Estimates, from a fitted model

For each compound: ML-estimated band gap energy [electron-volts]; ML-estimated thermal conductivity [W/(m K)]
CaEr2S4 (calcium erbium sulfide), 2.92 2.2
KCa2B3O7 (C2/c, No. 15), 5.69 2.5
SnH5CI2.06Br0.94N2, 1.80 1.1
Ag7As6Se13, 1.15 0.68
Cs4Ag3As9SO20, 2.95 0.8
VSe0.16S1.84, 0.45 2.6
Ga1.6Cu0.51S2.49, 2.45 3.6
BaPtF6 (barium hexafluoroplatinate), 3.55 1.2
Sr0.04Y0.96N, 1.87 9
Al0.15In1.85Te2Se, 1.22 0.68
Si2Te4I2O11, 3.55 2.1
Mn0.66Zn0.34SiN2, 3.69 8
Mo0.94W0.06S2, 1.91 76
InP0.85Sb0.15, 0.99 10
Na2MnGe3Se8, 2.00 1.0
RbSiAsSe, 1.95 1.5